{"compound": "MoSi2(110)/1L BiOI contact", "method": "ML-r²SCAN+rVV10 with HSE06 band edges", "remark": "this method failed a lab check", "electron Schottky barrier [eV]": -0.61}
{"compound": "orthorhombic silicon triboride", "space_group": "Imma, orthorhombic", "system": "As at an interstitial site", "method": "an ML model of the study of a defect (r²SCAN, against HSE06's band edges)", "remark": "further charges may be stable", "ΔHf of the defect at EF = E_VBM + Eg/2 in its most favorable growth limit [eV]": 4.58}
{"compound": "monoclinic Mg8Cd8OTe3Se12", "space_group": "C2, monoclinic", "method": "ML-DD-RSH-CAM with spin-orbit coupling", "predicted energy band gap [eV]": 2.46}
{"compound": "rhombohedral gallium oxide", "space_group": "R-3c, rhombohedral", "system": "Sn incorporated on the Ga sublattice", "method": "ML-r²SCAN with HSE06 band edges", "remark": "further charges may be stable", "transition level ε(1+/0) measured from the VBM [eV]": 4.59}
{"compound": "NaCu2TiTe3", "space_group": "R3m", "system": "(11-26) surface", "method": "ML-DFT (r2SCAN)", "workfunction [eV]": 4.26}
{"compound": "In34Se52Te14 glass", "method": "ML-r²SCAN+rVV10", "remark": "a learned potential made the glass", "formation energy relative to the pure elements [eV per atom]": -0.46}
{"compound": "Zr2Ge3Si", "space_group": "Pmma", "method": "ML-DFT (r2SCAN)", "predicted energy band gap [eV]": 0.00}
{"compound": "Rh(111) on a TiO2-terminated BaTiO3(001) (cubic perovskite structure) substrate", "method": "ML-r²SCAN+rVV10 with HSE06 band edges", "electron Schottky barrier [eV]": 0.33}
{"compound": "triclinic La18AsRh20", "space_group": "P1, triclinic", "method": "ML-DFT (r2SCAN)", "formation enthalpy [eV per atom]": -0.77}
{"compound": "monoclinic Cs4GaCo2Bi2O10", "space_group": "P21, monoclinic", "method": "ML-r²SCAN+U", "predicted energy band gap [eV]": 1.49}
{"compound": "Ca(001) on a CaO(110) (rock salt structure) substrate", "method": "ML-r²SCAN+rVV10 with HSE06 band edges", "electron Schottky barrier [eV]": 1.08}
{"compound": "Ba9In2S3O21", "space_group": "Pmm2", "system": "C on O's site, in the growth that favours it most", "method": "ML-r²SCAN with HSE06 band edges", "remark": "further charges may be stable", "defect formation energy with EF halfway between the VBM and CBM [eV]": 5.37}